Surrogate-model predictions

Within ML-estimated r2SCAN+rVV10, Nb3B2 (110) with a NbB (001) overlayer is found to have a work of separation of 5.7 J/m2.
Within ML-estimated r2SCAN+rVV10, Ca3BiN (100) with a NdBO3 (101) overlayer is found to have a work of separation of 1.3 J/m2.
RuSb2 (110) with an YScO3 (100) overlayer was studied in ML-estimated r2SCAN+rVV10, where its work of separation equals 0.7 J/m2.
Within ML-estimated r2SCAN+rVV10, P4/nmm NdOCl(001) on I-4 ZnGa2Te4(100) is found to have a work of separation of 0.2 J/m2.
P63/mmc Be(0001) on 6H SiC(0001)B was studied in ML-estimated r2SCAN+rVV10 (remark: this method failed a lab check: work of separation), where its work of separation equals 3.1 J/m2.
Al4C3 (0001) with a Sc3InN (100) overlayer was studied in ML-estimated r2SCAN+rVV10 (remark: this method failed a lab check: work of separation), where its work of separation equals 1.5 J/m2.
ZrH2 (101) with a Mo2C (010) overlayer was studied in ML-estimated r2SCAN+rVV10, where its work of separation equals 3.1 J/m2.
Within ML-estimated r2SCAN+rVV10, Cmme Pb2OClF(010) on F-43m TiCoSb(100) is found to have a work of separation of 1 J/m2.
Cu2ZnSiTe4 (001) with a PtGe2 (110) overlayer was studied in ML-estimated r2SCAN+rVV10 (remark: this method failed a lab check: work of separation), where its work of separation equals 0.8 J/m2.
NbFeSb (110) with a MgH2 (110) overlayer was studied in ML-estimated r2SCAN+rVV10, where its work of separation equals 1.6 J/m2.
Within ML-estimated r2SCAN+rVV10, VTc (111) with a TiIr3 (111) overlayer is found to have a work of separation of 4.9 J/m2.
Within ML-estimated r2SCAN+rVV10, AgMg(110) on Ga2O3(11−20) (corundum structure) (remark: this method failed a lab check: a work of adhesion's change between two substrates) is found to have a work of separation of 1.6 J/m2.
Within ML-estimated r2SCAN+rVV10, Ca4Al6O13 (100) with a PmPo (100) overlayer (remark: this method failed a lab check: work of separation) is found to have a work of separation of 1 J/m2.
Within ML-estimated r2SCAN+rVV10, BAs (111)B with a Ru (0001) overlayer (remark: this method failed a lab check: work of separation) is found to have a work of separation of 3.3 J/m2.
La (001) deposited on Sc2Si2O7 (110) was studied in ML-estimated r2SCAN+rVV10 (remark: this method failed a lab check: a work of adhesion's change between two substrates), where its work of separation equals 1 J/m2.
Within ML-estimated r2SCAN+rVV10, Im-3m W(111) on Fm-3m Co2MnSi(111) is found to have a work of separation of 5.2 J/m2.
Within ML-estimated r2SCAN+rVV10, Ba2SnO4 (001) with a NbB (111) overlayer (remark: this method failed a lab check: work of separation) is found to have a work of separation of 1 J/m2.
Within ML-estimated r2SCAN+rVV10, Fm-3m Au(100) on F-43m CdS(110) (remark: this method failed a lab check: work of separation) is found to have a work of separation of 1 J/m2.
Sb2AsS2 (20-1) with a ZrTe3 (10-1) overlayer was studied in ML-estimated r2SCAN+rVV10 (remark: this method failed a lab check: work of separation), where its work of separation equals 0.4 J/m2.
Within ML-estimated r2SCAN+rVV10, trigonal La2O3 (0001) with a Rb2P3 (111) overlayer is found to have a work of separation of 0.4 J/m2.
Within ML-estimated r2SCAN+rVV10, BaBiO3 (001) with a PtS2 (0001) overlayer is found to have a work of separation of 0.4 J/m2.
Im-3m Fe(110) on R-3m Ca2AsI(10-14) was studied in ML-estimated r2SCAN+rVV10 (remark: this method failed a lab check: work of separation), where its work of separation equals 1.5 J/m2.
P21/c GeS2(001) on Fm-3m Na2O(111) was studied in ML-estimated r2SCAN+rVV10, where its work of separation equals 0.4 J/m2.
Within ML-estimated r2SCAN+rVV10, ScTaO4 (110) with a MnBi (10-10) overlayer (remark: this method failed a lab check: work of separation) is found to have a work of separation of 0.3 J/m2.
P-62m TaN(10-10) on R-3m Ba3As2O8(0001) was studied in ML-estimated r2SCAN+rVV10 (remark: this method failed a lab check: work of separation), where its work of separation equals 2.1 J/m2.
P63/mmc CaIn2P2(10-10) on Cmc21 BaMgF4(010) was studied in ML-estimated r2SCAN+rVV10, where its work of separation equals 0.4 J/m2.
Within ML-estimated r2SCAN+rVV10, Pmmn TaNi3(010) on P63/mmc Hf(10-11) is found to have a work of separation of 5.4 J/m2.
Within ML-estimated r2SCAN+rVV10, Pd7Se4 (010) with a Mo2N (101) overlayer is found to have a work of separation of 4 J/m2.
CaMg2Bi2 (0001) with a MoP (0001) overlayer was studied in ML-estimated r2SCAN+rVV10 (remark: this method failed a lab check: work of separation), where its work of separation equals 2.2 J/m2.
P-62m NaO(10-10) on R-3m RbSmO2(10-14) was studied in ML-estimated r2SCAN+rVV10, where its work of separation equals 0.9 J/m2.
K2PtCl6 (110) with a Ti3AlN (110) overlayer was studied in ML-estimated r2SCAN+rVV10 (remark: this method failed a lab check: work of separation), where its work of separation equals 2.3 J/m2.
Within ML-estimated r2SCAN+rVV10, rhombohedral LaAlO3 (11-20) with a Li (100) overlayer (remark: this method failed a lab check: work of separation) is found to have a work of separation of 1.2 J/m2.